Estimates for ideal, clean interfaces

Compound & Theory & Remark & Result \\
\hline
tetragonal CdSnAs2(110) with a rhombohedral BaSnF6(01-12) overlayer & estimated r2SCAN+rVV10 & - & ideal work of separation (W$_{sep}$) 0.43 J/m^2 \\
P63/mmc Co(10-11) on C2/m Ni3Sn4(20-1) & estimated r2SCAN+rVV10 & - & ideal work of separation (W$_{sep}$) 2.94 J/m^2 \\
La (001) on top of N-terminated TaN (0001) (tungsten carbide type) & estimated r2SCAN+rVV10 & this method has passed no lab check, and failed one on pairs that react & separation work 5.28 J/m^2 \\
film of cubic LaPb$_3$ (110) on cubic CsH (110) & estimated r2SCAN+rVV10 & this method failed a lab check: work of separation & ideal work of separation (W$_{sep}$) 0.6 J/m^2 \\
film of orthorhombic Pd$_2$B (010) on hexagonal Cr$_2$AlC (10$\bar{1}$0) & estimated r2SCAN+rVV10 & - & ideal work of separation (W$_{sep}$) 2.39 J/m^2 \\
film of Chevrel-phase Mo$_3$Te$_4$ (10$\bar{1}$1) on hexagonal Zn (10$\bar{1}$0) & estimated r2SCAN+rVV10 & - & ideal work of separation (W$_{sep}$) 0.82 J/m^2 \\
film of orthorhombic BaZnOS (010) on defect chalcopyrite ZnAl$_2$Te$_4$ (100) & estimated r2SCAN+rVV10 & - & ideal work of separation (W$_{sep}$) 0.21 J/m^2 \\
film of L21 Co$_2$FeAl (111) on bcc W (111) & estimated r2SCAN+rVV10 & - & ideal work of separation (W$_{sep}$) 5.09 J/m^2 \\
Pnnm RuSb2(010) on P21/m HfS3(001) & estimated r2SCAN+rVV10 & - & ideal work of separation (W$_{sep}$) 0.28 J/m^2 \\
I41/amd Mo2N(001) on Im-3m Na(111) & estimated r2SCAN+rVV10 & - & ideal work of separation (W$_{sep}$) 1.16 J/m^2 \\
film of cubic ZrB$_{12}$ (111) on γ-AgI (111)A & estimated r2SCAN+rVV10 & this method failed a lab check: work of separation & ideal work of separation (W$_{sep}$) 0.95 J/m^2 \\
Ce (111) on top of rock salt-type MgO (110) & estimated r2SCAN+rVV10 & this method failed a lab check: a work of adhesion's change between two substrates & separation work 2.26 J/m^2 \\
film of cubic MgAg (110) on cubic SiC$_2$N$_4$ (100) & estimated r2SCAN+rVV10 & this method failed a lab check: work of separation & ideal work of separation (W$_{sep}$) 1.02 J/m^2 \\
film of TaN (10$\bar{1}$1) [P$\bar{6}$2m] on monoclinic ZrS$_3$ (001) & estimated r2SCAN+rVV10 & this method failed a lab check: work of separation & ideal work of separation (W$_{sep}$) 1.02 J/m^2 \\
film of orthorhombic Mo$_2$C (101) on hexagonal GaS (0001) & estimated r2SCAN+rVV10 & this method failed a lab check: work of separation & ideal work of separation (W$_{sep}$) 1.1 J/m^2 \\
film of orthorhombic CaSO$_4$ (001) on trigonal La$_2$O$_3$ (0001) & estimated r2SCAN+rVV10 & - & ideal work of separation (W$_{sep}$) 0.67 J/m^2 \\